Within ML-r²SCAN with hybrid band edges, an amorphous Nb0.6Ta0.4O2.5/GaN stack (remark: a learned potential made the glass; this method failed a lab check) is found to have a conduction band offset (Nb0.6Ta0.4O2.5 relative to GaN) of 0.85 eV.
Within ML-r²SCAN, HHoO12P4 [P21/c] is found to have an electronic dielectric constant of 2.57.
a film of MoBe on amorphous HfO2 was studied in ML-r²SCAN (remark: a learned potential made the glass; this method failed a lab check), where its gate electrode EWF equals 3.82 eV.
GaN4PZn2 [I-4] was studied in ML-r²SCAN (remark: without LO-TO splitting), where its highest-frequency Γ mode without LO–TO splitting equals 888 cm^-1.
Within ML-PBEsol + SOC, TaB [Cmcm] is found to have an electron-phonon resistivity at 300 K of 9.7 micro-ohm cm.
Within ML-r²SCAN+rVV10, amorphous Hf0.58Zr0.29Te0.13O2 (remark: a learned potential made the glass) is found to have an energy of formation of -3.36 eV per atom.
amorphous La45K42Ti13 oxide was studied in ML-r²SCAN with HSE06's shift (remark: a learned potential made the glass; this method failed a lab check), where its estimated E_g (Tauc) equals 4.41 eV.
a rhombohedral MgCN2(01-12)/4H SiC(10-10) junction, coincidence cell 3 was studied in ML-r²SCAN+rVV10 with HSE06 band edges, where its valence band offset (MgCN2 relative to SiC) equals -1.29 eV.
A (011) slab of CuInSSe [I212121] (from the bulk band edges) was studied in ML-HSE, where its ionisation energy equals 5.71 eV.
Within ML-r²SCAN+rVV10, a (10-10) slab of Nb2O11S2 [R32] is found to have an ionisation energy of 9.08 eV.
Within ML-r²SCAN+U, CuMg4O5 [C2/m] is found to have an estimated band gap E_g of 1.84 eV.
Within ML-HSE, glassy Al20Si15.2Y1.8O63 (remark: a learned potential made the glass) is found to have an estimated bandgap energy with band tails included of 5.62 eV.
A (100) slab of BFrH4 [F-43m] was studied in ML-r²SCAN, where its surface energy equals 0.10 J m⁻².
Within ML-r²SCAN+rVV10 with HSE06 band edges, the X2 oxyorthosilicate-structured Y2SiO5(−111)/Ce(001) interface is found to have an n-type Schottky barrier of 1.79 eV.
Within ML-r²SCAN, amorphous Co37Fe43B13Nb7 (remark: a learned potential made the glass) is found to have a volumetric mass density of 8.02 g/cm3.
Within ML-r²SCAN, the (010) surface of Ra3Co2O7 [P2/c] (from the bulk band edges) is found to have an ionisation energy of 3.58 eV.